Values estimated by a neural network.

We ran ML-r2SCAN on Ba$_{2}$NiZn$_{3}$Ge$_{4}$ (P$\bar{4}$m2) and found that its intensity reflection coefficient at 550 nm is 48 %.
We ran ML-r2SCAN on La$_{3}$Pd$_{7}$In$_{2}$ (P$\bar{4}$2$_{1}$m) and found that its intensity reflection coefficient at 550 nm is 50 %.
When Ni4Ga3Zn (P4/mnc) is calculated with ML-r2SCAN, the intensity reflection coefficient at 550 nm is 41 %.
We ran ML-r2SCAN on LiPt2Ir3 (P4/mmm) and found that its intensity reflection coefficient at 550 nm is 74 %.
We ran ML-r2SCAN on ScYPd$_{2}$Ga$_{2}$ (P$\bar{3}$m1) and found that its intensity reflection coefficient at 550 nm is 46 %.
We ran ML-r2SCAN on Ga$_{2}$NiSe$_{6}$ (Cmmm) and found that its intensity reflection coefficient at 550 nm is 39 %.
We ran ML-r2SCAN on SrPd$_{2}$HfP (P4/nmm) and found that its intensity reflection coefficient at 550 nm is 41 %.
We ran ML-r²SCAN+rVV10 on Co$_{3}$AuBi$_{8}$ (R$\bar{3}$) and found that its intensity reflection coefficient at 550 nm is 63 %.